Surrogate-model predictions

[ML-r2SCAN+rVV10] Fm-3m Rh(111) on Fm-3m Ca(110): interfacial work of separation = 3.05 J/m^2
[ML-r2SCAN+rVV10] AgYTe2(001)/KCl(100) stack: interfacial work of separation = 0.24 J/m^2
[ML-r2SCAN+rVV10] P63/mmc Mg(10-10) on Imma MgB7(001) (remark: this method failed a lab check: work of separation): interfacial work of separation = 2.34 J/m^2
[ML-r2SCAN+rVV10] LuMg(100)/V3Sn(100) stack: interfacial work of separation = 3.2 J/m^2
[ML-r2SCAN+rVV10] Nb(110)/CsF(100) stack (remark: this method failed a lab check: work of separation): interfacial work of separation = 0.52 J/m^2
[ML-r2SCAN+rVV10] AuSn(0001)/Sn(110) stack: interfacial work of separation = 1.79 J/m^2
[ML-r2SCAN+rVV10] Li(100)/Ta3B2(111) stack: interfacial work of separation = 2.42 J/m^2
[ML-r2SCAN+rVV10] CaMg2N2(0001)/SiS2(110) stack: interfacial work of separation = 0.23 J/m^2
[ML-r2SCAN+rVV10] SrMg(111)/Sc2O2S(0001) stack (remark: this method failed a lab check: work of separation): interfacial work of separation = 0.91 J/m^2
[ML-r2SCAN+rVV10] Cmcm BaPd(010) on P42/mnm MgTa2O6(100) (remark: this method failed a lab check: work of separation): interfacial work of separation = 1 J/m^2
[ML-r2SCAN+rVV10] TaB(010)/Hf3Ge2(100) stack: interfacial work of separation = 4.66 J/m^2
[ML-r2SCAN+rVV10] Ca(111)/SrCO3(001) stack (remark: this method failed a lab check: work of separation): interfacial work of separation = 0.68 J/m^2
[ML-r2SCAN+rVV10] P21/m MoTe2(001) on P-3m1 BaMg2Bi2(10-11) (remark: this method failed a lab check: work of separation): interfacial work of separation = 0.41 J/m^2
[ML-r2SCAN+rVV10] Y3Ge5(001)/PdAs2(110) stack: interfacial work of separation = 1.89 J/m^2
[ML-r2SCAN+rVV10] Im-3m Nb(110) on Fm-3m Co2MnAl(100): interfacial work of separation = 4.77 J/m^2
[ML-r2SCAN+rVV10] SrP(10-10)/Li2Se(110) stack: interfacial work of separation = 0.87 J/m^2